However they are worded, all statements below give machine-learned estimates of the named method's results, not calculations or measurements. Some random noise has been added.

According to ML-HSE06, the neutral binding energy (referenced to the two isolated neutral defects, positive if pairing is favoured) for a single Na interstitial next to a single Nb interstitial in Ga2O3 equals about -0.4 eV.
For reference, the ML-HSE06 binding energy (cost of moving the two defects far apart, all species neutral) for a pair of adjacent defects in quartz-type GeO2 comprising the Cl_i defect and a single As atom replacing Ge is 4.17 eV.
Here the pair stabilization energy (energy saved by combining two neutral defects into a neutral complex) for a pair of adjacent defects in wurtzite GaN comprising interstitial Fe and the Br_N substitutional defect is given by ML-HSE06 as 0.26 eV.
The binding energy (cost of moving the two defects far apart, all species neutral) that ML-HSE06 assigns to Sb at a site normally held by O paired with an interstitial Cr atom at nearest-neighbour distance in orthorhombic Si2N2O is 4.4 eV.
The pair binding strength (energy by which the neutral pair lies below its separate neutral constituents) that ML-HSE06 assigns to the nearest-neighbour pair of P at a site normally held by O and an empty O lattice site in tetragonal SrTiO3 is about 3.1 eV.
Our ML-HSE06 estimate of the complex binding energy (sum of the two neutral formation energies minus that of the neutral pair) for the nearest-neighbour pair of Ti on the Hf sublattice and the O vacancy in HfO2 (Pca21) is 0.9 eV.
We consider a defect pair in bulk 2H-MoS2 with Ge on the Mo sublattice next to a single Mo vacancy, for which the ML-HSE06 neutral binding energy (referenced to the two isolated neutral defects, positive if pairing is favoured) is 0.8 eV.
The ML-HSE06 number for the binding energy (neutral pair relative to its separate neutral parts, positive if bound) of the V_Zr defect with Mo occupying one Zr site as its nearest neighbour in zircon, ZrSiO4 is 3.2 eV.
System: Cl at a site normally held by O adjacent to the H_O substitutional defect in rutile TiO2; functional: ML-HSE06; pair binding energy (energy of the isolated neutral defects minus that of the neutral pair): about 1.7 eV.
For the binding energy for a defect pair in hafnon, HfSiO4 with substitutional Au on the Hf site next to substitutional In on the Si site (remark: all defects neutral), the ML-HSE06 value is 0.5 eV.
System: a pair of adjacent defects in bulk hexagonal BN comprising an interstitial Ru atom and one Ni atom in place of a host B atom; functional: ML-HSE06; binding energy (neutral pair relative to its separate neutral parts, positive if bound): 2.4 eV.
System: a single Ti atom replacing Si and Sb substituting for C side by side in 4H-SiC; functional: ML-HSE06; pair dissociation energy (energy needed to split the neutral pair into isolated neutral defects): 0.87 eV.
We consider a pair of adjacent defects in monolayer WS2 comprising O substituting for S and Li at a site normally held by W, for which the ML-HSE06 pair stabilization energy (energy saved by combining two neutral defects into a neutral complex) is 0.8 eV.
Next is the As-on-O substitution paired with a single Br atom replacing O at nearest-neighbour distance in anatase TiO2, where ML-HSE06 puts the neutral complex binding energy at 2.56 eV.
